Crystal; Space group; System; Method; Remark; Result
orthorhombic InCu2La; Pmma; (101) surface plane; ML-DFT (r2SCAN); -; work function 3.30 eV
Ca2SrWN4; Pmn21; -; ML-DFT (r2SCAN); without LO-TO splitting; highest zone-center phonon frequency 891 cm-1
monoclinic AgCuTeO4; C2/m; -; ML-r²SCAN+U; -; formation energy -0.74 eV/atom
ZrIr3/β-Ga2O3(001); -; -; ML-r²SCAN with HSE06 band edges; this method failed a lab check; electron barrier 0.26 eV
monoclinic NpO5As; P2_1/m; -; ML-r²SCAN+rVV10; -; mean electron effective mass 12.5 m_e
Mg2GeO4(110) (Fd-3m)/AlGaAs2(100) (P-4m2) [zincblende (110)] heterojunction; -; -; ML-r²SCAN+rVV10 with HSE06 band edges; -; valence offset (film less substrate) -3.29 eV
CaSO4(001) (Cmcm)/BaZrO3(110) (Pm-3m) heterojunction; -; -; ML-r²SCAN+rVV10 with HSE06 band edges; -; valence offset (film less substrate) -1.33 eV
SrCaMg2Zr2O8; Pnma; Mg and Ca on each other's sites, charge: 0; ML-DFT (r2SCAN); -; energy to exchange two nearby atoms 1.38 eV